crystal, symmetry, system, functional, remark, result
"melt-quenched amorphous CaO-TiO2 (29 mol% TiO2, balance CaO)", -, -, ML-DFT (r2SCAN), a learned potential made the glass, static relative permittivity 15
RbMgPO4 (rubidium magnesium phosphate), No. 33, -, ML-r²SCAN+rVV10, -, bulk modulus B 43 GPa
melt-quenched amorphous Si0.87N0.13 (mass density 2.456 g cm⁻³), -, -, ML-DFT (r2SCAN), a learned potential made the glass, static relative permittivity 17
CuAuGeSe3, Pna21, "(100) surface, from the bulk band edges", ML-r²SCAN+rVV10, -, ionization energy 5.3 eV
SiPdSb(1 0 0) surface, No. 221, -, ML-DFT (r2SCAN), -, γ_surf 0.4 J/m^2
Sc2YAcRb3AsO9, No. 15, -, ML-DFT (r2SCAN), -, bulk modulus B 83 GPa
Cu alloyed with Cr (T = 750 K), -, -, ML-DFT (r2SCAN), -, grain boundary segregation free energy -0.3 eV
PtSnSi4O10(1 0 0) surface, No. 130, -, ML-DFT (r2SCAN), -, ionization energy 5.9 eV